Output of a DFT surrogate (not calculations):

Calculations on SrRu6Ge (R-3m) with ML-r2SCAN yield a shear modulus G of 52 GPa.
Calculations on NbIrS4 (Pmn21) with ML-r²SCAN+rVV10 yield a shear modulus G of 27 GPa.
With ML-r²SCAN+D4, we obtain for CsRb3MgI6 (R-3c) a shear modulus G of 6 GPa.
Calculations on Mg3CuPd2Ru6 (R-3m) with ML-r2SCAN yield a shear modulus G of 63 GPa.
Calculations on C3HfIr4 (P4/mmm) with ML-r2SCAN yield a shear modulus G of 165 GPa.
With ML-r2SCAN, we obtain for Co3BeSi4 (R3m) a shear modulus G of 89 GPa.
Calculations on CaMgAuIn (C2/m) with ML-r2SCAN yield a shear modulus G of 27 GPa.
Calculations on Tm2Ru2Pb (Cmmm) with ML-r2SCAN yield a shear modulus G of 38 GPa.